Learned estimates of DFT results for materials that may not exist.

Si0.59375Ge0.40625/Si0.875Ge0.125 on Si0.25Ge0.75(001) was studied in ML-HSE06 + SOC (remark: this method failed a lab check), where its conduction band discontinuity ΔEc (positive if higher in the second layer) equals -0.26 eV.

The germanium vacancy (V_{Ge}) in CrCsGeTe3 [No. 11] was studied in ML-r2SCAN+rVV10 with HSE06 band edges (remark: further charges may be stable), where its (0/1-) defect level above the top of the valence band equals 0.17 eV.

Within ML-r2SCAN+U, MgCoO(PO4) [C2/c] (remark: without LO-TO splitting) is found to have a maximum zone-center phonon frequency (no LO-TO splitting) of 1084 cm⁻¹.

Pd5Sc [No. 87] was studied in ML-r2SCAN meta-GGA, where its compression modulus equals 165 GPa.

Within ML-r2SCAN+D3, Ga0.23Ge0.2As0.32S0.25 glass (remark: a learned potential made the glass) is found to have an estimated electronic band gap ignoring tail states of 1.58 eV.

I2PuSe2 [No. 2] was studied in ML-r2SCAN+rVV10, where its electron effective mass equals 17.6 m₀.

Within ML-r2SCAN+rVV10, MoScB [P4] is found to have a compression modulus of 155 GPa.

YBiGeO5 [Pbca] was studied in ML-r2SCAN meta-GGA, where its mh* equals 5.2 m₀.